Estimated by a model fitted to DFT

compound; space group; case; method; remark; result
alpha-Al2O3; -; (C_O–Li_Al) defect complex; ML-estimated HSE06; shallow levels aren't counted; (3−/4−) defect level above the top of the valence band 5.56 eV
TiO2; I41/amd; Ta_i migration, anatase, q=+3; ML-r²SCAN; -; migration barrier 1.71 eV
β-Si3N4; -; Si vacancy defect next to interstitial vanadium; ML-estimated HSE06; -; complex binding energy for Vac_Si′ + vanadium_i^{••} → (Vac_Si–vanadium_i)^{•} (energy cost of separating the pair) 4.71 eV
monoclinic ZrO2; P21/c; (N_O–Mn_i) defect complex; surrogate HSE06; -; complex binding energy for n-type limit, E_F = E_c (energy cost of separating the pair) 0 eV
sinoite (Si2N2O); -; (B_Si–S_N) defect complex; estimated HSE06; -; complex binding energy for neutral defects (energy cost of separating the pair) 6.14 eV
wurtzite GaN; P63mc; F on N's site next to interstitial Li; estimated HSE06; -; complex binding energy for F_N^{×} + Li_i^{•} → (F_N–Li_i)^{•} (energy cost of separating the pair) 0.44 eV
zinc-blende CdTe; -; (In_Cd–W_Cd) defect complex; ML-estimated HSE06; -; complex binding energy for In_Cd^{•} + W_Cd^{×} → (In_Cd–W_Cd)^{•} (energy cost of separating the pair) 0.12 eV
C; Fd-3m; (P_C–Pd_C) defect complex; ML-HSE06; -; complex binding energy for P_C^{•} + Pd_C^{•} → (P_C–Pd_C)^{••} (energy cost of separating the pair) -1.4 eV